Machine-learning estimates for real and hypothetical materials.

NiRh₃Zn₂ [R-3m, no. 166] by ML-HSE -> predicted band gap 0.00 eV